Estimates for ideal, clean interfaces

Hf5Si3(10-11) on Nd(0001) by ML-r2SCAN+rVV10 => work per unit area to separate the interface into two free surfaces 2.5 J m⁻²
KMgF3(110) on Ge(110) by ML-r2SCAN+rVV10 => work per unit area to separate the interface into two free surfaces 0.7 J m⁻²
MgPd(110) on YZn(111) by ML-r2SCAN+rVV10 => work per unit area to separate the interface into two free surfaces 2.4 J m⁻²
WTe2(001) on Rb2PtCl6(111) by ML-r2SCAN+rVV10 (remark: this method failed a lab check: work of separation) => work per unit area to separate the interface into two free surfaces 0.3 J m⁻²
TmIn3(100) on TiAl(110) by ML-r2SCAN+rVV10 => work per unit area to separate the interface into two free surfaces 2.4 J m⁻²
Pb3O4(100) on Sr3GeO(001) by ML-r2SCAN+rVV10 => work per unit area to separate the interface into two free surfaces 1.7 J m⁻²
Co(0001)/W5Si3-structured W5Si3(101) by ML-r2SCAN+rVV10 (remark: this method has passed no lab check, and failed one on pairs that react) => reversible work per unit area to separate the interface into two free surfaces 4.3 J m⁻²
Fd-3m C(111) on F-43m ZnS(111)A by ML-r2SCAN+rVV10 => work per unit area to separate the interface into two free surfaces 2 J m⁻²
NbSe2(0001) on tetragonal YSi2(001) by ML-r2SCAN+rVV10 => work per unit area to separate the interface into two free surfaces 0.6 J m⁻²
MgB2(10-10) on CuGaS2(110) by ML-r2SCAN+rVV10 (remark: this method failed a lab check: work of separation) => work per unit area to separate the interface into two free surfaces 1.9 J m⁻²
R-3m PtTe(0001) on P2/c YTaO4(010) by ML-r2SCAN+rVV10 (remark: this method failed a lab check: work of separation) => work per unit area to separate the interface into two free surfaces 0.4 J m⁻²
Sc5Si3(0001) on YCuS2(001) by ML-r2SCAN+rVV10 (remark: this method failed a lab check: work of separation) => work per unit area to separate the interface into two free surfaces 1.6 J m⁻²
In(101)/wurtzite-structured AlN(11−20) by ML-r2SCAN+rVV10 (remark: this method failed its lab check) => reversible work per unit area to separate the interface into two free surfaces 1.1 J m⁻²
Fm-3m Cu(111) on P-3m1 CaMg2Sb2(0001) by ML-r2SCAN+rVV10 (remark: this method failed a lab check: work of separation) => work per unit area to separate the interface into two free surfaces 1.4 J m⁻²
Cs2SnCl6(111) on KrF2(101) by ML-r2SCAN+rVV10 => work per unit area to separate the interface into two free surfaces 0.1 J m⁻²
HfC(100) on Pt5Se4(001) by ML-r2SCAN+rVV10 => work per unit area to separate the interface into two free surfaces 1.4 J m⁻²
OsP2(101) on Li2S(110) by ML-r2SCAN+rVV10 => work per unit area to separate the interface into two free surfaces 0.9 J m⁻²
Ca3GeO(110) on MgBr2(0001) by ML-r2SCAN+rVV10 => work per unit area to separate the interface into two free surfaces 0.4 J m⁻²
CoGa(110) on ThCl4(100) by ML-r2SCAN+rVV10 (remark: this method failed a lab check: work of separation) => work per unit area to separate the interface into two free surfaces 0.2 J m⁻²
NbRh3(110) on Nb4O5(100) by ML-r2SCAN+rVV10 => work per unit area to separate the interface into two free surfaces 4.2 J m⁻²
P21/c Pd7Se2(001) on Pnma Ba3GeO(010) by ML-r2SCAN+rVV10 (remark: this method failed a lab check: work of separation) => work per unit area to separate the interface into two free surfaces 1.8 J m⁻²
HoAs(100) on ScPt(111) by ML-r2SCAN+rVV10 => work per unit area to separate the interface into two free surfaces 1.9 J m⁻²
Pm-3m Ti3AlC(110) on R-3m KLaTe2(01-12) by ML-r2SCAN+rVV10 (remark: this method failed a lab check: work of separation) => work per unit area to separate the interface into two free surfaces 1.5 J m⁻²
LiC(101) on CaGeN2(110) by ML-r2SCAN+rVV10 => work per unit area to separate the interface into two free surfaces 0.7 J m⁻²